Estimated by a model fitted to DFT

* bulk 2H-WSe2, O_Se-K_i complex: ML-HSE06 charge-neutral pair binding energy 0.11 eV
* InGaZnO4 (P2/m), P_Zn substitution next to the Ga vacancy, an ordered alloy: ML-HSE06 (remark: shallow levels aren't counted) ε(+3/+2) − E_V 0.44 eV
* rhombohedral LaAlO3, C on La's site next to In on La's site: ML-predicted HSE06 (remark: shallow levels aren't counted) +4/+3 level relative to the VBM 0.01 eV
* alpha-quartz SiO2, nearest-neighbor pair of a N_O substitution and substitutional Al on the Si sublattice: estimated HSE06 (remark: shallow levels aren't counted) 0/-1 level below the conduction band minimum 4.75 eV
* silicon, interstitially diffusing Re with charge -1: ML-estimated HSE06 rate-limiting migration barrier 1.45 eV
* CaF2, Hf interstitial in charge state +4, fluorite-type: estimated r2SCAN migration energy 2.85 eV
* wurtzite ZnO, Sc_Zn-Co_i pair: ML-predicted HSE06 (remark: shallow levels aren't counted) +3/+2 charge-state transition energy above the VBM 0.73 eV
* orthorhombic hafnia (Pca21, #29), complex formed by the vanadium interstitial and a W-on-Hf substitution: ML-estimated HSE06 complex binding energy (positive if bound) for (W_Hf–vanadium_i)⁻² formed from W_Hf⁻¹ + vanadium_i⁻¹ 1.29 eV
* SiC (P63mc), +3 state of Co interstitial, 4H: ML-r2SCAN migration enthalpy 3.12 eV
* diamond, +2 state of Cd interstitial: estimated r2SCAN rate-limiting migration barrier 2.82 eV
* zirconium silicate (I4₁/amd), Mg substituting for Si complexed with a vanadium interstitial: estimated HSE binding energy (positive if they attract) (between neutral defects) 8.11 eV
* c-In2O3, one Mo atom in place of a host In atom in the first coordination shell of Si occupying one In site: ML-HSE06 complex binding energy for total charge +4 -0.2 eV
* α-quartz GeO2, interstitial F beside Li replacing a Ge atom: surrogate HSE06 (remark: shallow levels aren't counted) thermodynamic +1/0 level above the valence band 1.18 eV
* bulk 2H-MoS2, Ca on Mo's site next to interstitial H: surrogate HSE06 (remark: shallow levels aren't counted) transition level below conduction band (0/-1) 1.22 eV
* bulk 2H-WS2, substitutional lanthanum on the tungsten sublattice next to silicon substituting for tungsten: estimated HSE06 binding energy of the complex formed via La_W(-1) + Si_W(-1) → La_W–Si_W(-2) 0.43 eV
* cubic GaAs, one Ni atom in an interstitial position as a nearest neighbour of substitutional O on the As site: estimated HSE06 (remark: shallow levels aren't counted) ε(+1/-1) referenced to the valence band edge 0.9 eV
* rutile tin dioxide (P4_2/mnm, #136), migration of the vanadium interstitial, charge state +5: ML-estimated r²SCAN migration barrier 0.64 eV
* alpha-Al2O3 (R-3c), substitutional gallium on the aluminum sublattice beside silver replacing an aluminum atom: ML-estimated HSE06 (remark: shallow levels aren't counted) transition level above valence band (0/-1) 1.31 eV
* SiGe, ordered as zinc blende (the real alloy is random), single S atom replacing Ge with Ga on the Si sublattice as its nearest neighbour: ML-predicted HSE06 (remark: shallow levels aren't counted) energy of the 0/-1 transition above the valence band top 1.05 eV
* CdTe, Ru on interstitial sites carrying total charge +4, zinc-blende: ML-predicted r2SCAN migration enthalpy 1.18 eV
* HfSiO4 (I41/amd), Ag at a Hf site paired with a K atom at an interstitial site: ML-HSE06 binding energy in the neutral charge state 7.48 eV
* zinc-blende InP, Fe interstitial with S occupying one P site as its nearest neighbour: surrogate HSE06 (remark: shallow levels aren't counted) transition level above valence band (+2/+1) 0.53 eV
* β-Ga2O3 (C2/m), substitutional Zn on the Ga site paired with Ag at a site normally held by Ga at nearest-neighbour distance: ML-estimated HSE06 (remark: shallow levels aren't counted) -1/-2 level, VBM-referenced 1.93 eV
* orthorhombic Si2N2O, Te-on-O substitution adjacent to the Cl_i defect: surrogate HSE06 complex binding energy for total charge +3 0.03 eV